Surrogate-model predictions

* HfO2 [Pca21], interstitial C beside Li on the Hf site: estimated HSE06 (remark: shallow levels aren't counted) transition level above valence band (-2/-3) 4.07 eV
* beta-Ga2O3 [C2/m], Se substituting for O adjacent to Ga at an interstitial site: ML-estimated HSE06 binding energy of the neutral pair 0.34 eV
* 4H-SiC, Au_C-K_C complex: ML-HSE06 binding energy associated with Au_C(+1) + K_C(+2) → Au_C–K_C(+3) 1.15 eV
* α-Al2O3, Sn_Al-Ti_Al pair: surrogate HSE06 binding energy of the +1 complex 0.09 eV
* hexagonal GaN, extra Mn atom between lattice sites with Cu at a site normally held by Ga as its nearest neighbour: estimated HSE06 (remark: shallow levels aren't counted) energy of the 0/-1 transition below the conduction band bottom 0.67 eV